# Values estimated by a neural network for known or invented materials

When AlTaO4 (C2/m) is calculated with ML-DFT-r2SCAN, the mean linear CTE at room temperature is 2.9 ppm/K. We ran ML-r²SCAN, quasi-harmonic to first order on MgAg2GeSe2S2 (C2, No. 5) and found that its mean linear thermal expansion coefficient at room temperature from r2SCAN is 5.7 ppm/K.